Machine-learning estimates, not calculations

[estimated r2SCAN+rVV10] Pm-3m MgAu(110) on P63/mmc MoSe2(0001) (remark: this method failed a lab check: work of separation): work of separation = 0.62 J/m2
[estimated r2SCAN+rVV10] P-31c Ti3O(0001) on Fm-3m KCl(100) (remark: this method failed a lab check: work of separation): work of separation = 0.56 J/m2
[estimated r2SCAN+rVV10] Pm-3m TmAu(111)/P63/mmc AuSn(10-10): work of separation = 2.3 J/m2
[estimated r2SCAN+rVV10] Fm-3m ThGe(100) on P4/mmm Ba2Nb5O9(001): work of separation = 2.02 J/m2